| Crystal | Theory | Remark | Young's modulus E [GPa] |
|---|---|---|---|
| Sn-Nb-In-Ga-O glass (cation ratio Sn:Nb:In:Ga = 44:27:17:12) | ML-r2SCAN+rVV10 | a learned potential made the glass | 110 |
| iron-scandium-boron glass (71 at.% Fe, 14 at.% Sc and 15 at.% B) | ML-r2SCAN | a learned potential made the glass; the modulus is about 15% above a fully relaxed glass's | 128 |
| Hf-Al-Ba-O glass (cation ratio Hf:Al:Ba = 42:33:25) | ML-r2SCAN+rVV10 | a learned potential made the glass | 91 |
| phosphorus-sulfur glass (76 at.% P and 24 at.% S) | ML-r2SCAN+rVV10 | a learned potential made the glass | 20.1 |
| Si-B-Ca-La-O glass (cation ratio Si:B:Ca:La = 57:24:10:9) | ML-r2SCAN+rVV10 | a learned potential made the glass | 57 |
| Hf-Si-La-Al-O glass (cation ratio Hf:Si:La:Al = 60:24:10:6) | ML-r2SCAN+rVV10 | a learned potential made the glass | 115 |
| potassium-antimony-selenium glass (15 at.% K, 41 at.% Sb and 44 at.% Se) | ML-r2SCAN+rVV10 | a learned potential made the glass | 20.5 |
| amorphous As57Ga43 oxide | ML-r2SCAN+rVV10 | a learned potential made the glass | 58 |
| Ti-Nb-Si-O glass (cation ratio Ti:Nb:Si = 70:23:7) | ML-r2SCAN+rVV10 | a learned potential made the glass | 104 |
| Ta-Sr-O glass (cation ratio Ta:Sr = 59:41) | ML-r2SCAN+rVV10 | a learned potential made the glass | 69 |
| molybdenum-boron glass (66 at.% Mo and 34 at.% B) | ML-r2SCAN | a learned potential made the glass; the modulus is about 15% above a fully relaxed glass's | 253 |
| Si₀.₉₄C₀.₀₆:H glass (16 at.% H, mass density 2.280 g cm⁻³) | ML-r2SCAN+rVV10 | a learned potential made the glass | 106 |